formula & functional & electron Schottky barrier [eV] \\
\hline
Nb(110) on a PbF$_2$(111) (fluorite type) substrate & ML-r2SCAN+rVV10 with HSE06 band edges & 2.18 \\
Cu(001) on a PbF$_2$(111) (fluorite type) substrate & ML-r2SCAN+rVV10 with HSE06 band edges & 2.16 \\
Au(001) on a MgF$_2$(100) (rutile type) substrate & ML-r2SCAN+rVV10 with HSE06 band edges & 3.06 \\
Pb(111) on a Ti-terminated CaTiO$_3$(010) (orthorhombic perovskite type) substrate & ML-r2SCAN+rVV10 with HSE06 band edges & 0.39 \\
V(110) on a SiO$_2$(101) (α-cristobalite structure) substrate & ML-r2SCAN+rVV10 with HSE06 band edges & 3.17 \\
Na(110) on ZnTiO3(0001) (ilmenite structure) & ML-r2SCAN+rVV10 with HSE06 band edges & 0.77 \\
Nb(110) on an YPO$_4$(100) (zircon type) substrate & ML-r2SCAN+rVV10 with HSE06 band edges & 3.07 \\
CuAu(101) on a ZnAl$_2$O$_4$(001) (spinel type) substrate & ML-r2SCAN+rVV10 with HSE06 band edges & 2.82 \\
Re(0001) on a ThO$_2$(110) (fluorite type) substrate & ML-r2SCAN+rVV10 with HSE06 band edges & 2.77 \\
Be(0001) on a MgTiO$_3$(10−14) (ilmenite type) substrate & ML-r2SCAN+rVV10 with HSE06 band edges & 1.05 \\
Ni(001) on a Si$_2$N$_2$O(010) (sinoite type) substrate & ML-r2SCAN+rVV10 with HSE06 band edges & 4.17 \\
CoAl(110) on a PbF$_2$(111) (fluorite type) substrate & ML-r2SCAN+rVV10 with HSE06 band edges & 2.24 \\
Ni(111) on a SrMoO$_4$(001) (scheelite type) substrate & ML-r2SCAN+rVV10 with HSE06 band edges & 0.99 \\
Au(001) on a BiOCl(001) (matlockite type) substrate & ML-r2SCAN+rVV10 with HSE06 band edges & 0.23 \\
CuAu(101) on a LiGaO$_2$(100) (β-NaFeO2 type) substrate & ML-r2SCAN+rVV10 with HSE06 band edges & 2.14 \\
In(101) on a LiCl(001) (rock salt type) substrate & ML-r2SCAN+rVV10 with HSE06 band edges & 3.65 \\
Ta(110) on a Si$_3$N$_4$(0001) (β-silicon nitride structure) substrate & ML-r2SCAN+rVV10 with HSE06 band edges & 3.46 \\
Al$_3$Sc(111) on a LiAlO$_2$(100) (γ-LiAlO2 type) substrate & ML-r2SCAN+rVV10 with HSE06 band edges & 2.11 \\
Ir(001) on AlF3(10−10) (rhombohedral trifluoride structure) & ML-r2SCAN+rVV10 with HSE06 band edges & 3.37 \\
Al(111) on a CaO(001) (rock salt type) substrate & ML-r2SCAN+rVV10 with HSE06 band edges & 1.64 \\
Sn(100) on a GeO$_2$(101) (rutile structure) substrate & ML-r2SCAN+rVV10 with HSE06 band edges & 0.61 \\
Sn(100) on an Al$_2$SiO$_5$(101) (andalusite type) substrate & ML-r2SCAN+rVV10 with HSE06 band edges & 2.74 \\
Ni(111) on a Nb$_2$O$_5$(100) (B-type pentoxide type) substrate & ML-r2SCAN+rVV10 with HSE06 band edges & 0.52 \\
Cu$_3$Au(111) on a BaF$_2$(111) (fluorite type) substrate & ML-r2SCAN+rVV10 with HSE06 band edges & 3.69 \\
Tl(0001) on a HfO$_2$(100) (polar orthorhombic hafnia structure) substrate & ML-r2SCAN+rVV10 with HSE06 band edges & 1.46 \\
V(110) on a CdF$_2$(111) (fluorite type) substrate & ML-r2SCAN+rVV10 with HSE06 band edges & 0.17 \\
Pb(001) on Li3PO4(010) (lithiophosphate structure) & ML-r2SCAN+rVV10 with HSE06 band edges & 4.47 \\
Ir(001) on La-ended La2SiO5(010) (X1 oxyorthosilicate structure) & ML-r2SCAN+rVV10 with HSE06 band edges & 3.08 \\
TiAl(101) on an Y$_2$SiO$_5$(−111) (X2 oxyorthosilicate type) substrate & ML-r2SCAN+rVV10 with HSE06 band edges & 2.18 \\
Co(0001) on an In$_2$O$_3$(11−20) (corundum structure) substrate & ML-r2SCAN+rVV10 with HSE06 band edges & -0.52 \\
Ti(0001) on a CaZrO$_3$(001) (orthorhombic perovskite type) substrate & ML-r2SCAN+rVV10 with HSE06 band edges & 0.79 \\
Ir(001) on a Ta$_3$N$_5$(011) (pseudobrookite type) substrate & ML-r2SCAN+rVV10 with HSE06 band edges & 0.54 \\